* Au (gold) [P63/mmc], Au_i migration, path: the easiest: ML-r2SCAN on a learned potential's paths activation barrier for hopping 0.16 eV
* Ta5Si3 (pentatantalum trisilicide) [I4/mcm], V_Ta migration, path: the easiest: ML-r2SCAN on a learned potential's paths activation barrier for hopping 1.91 eV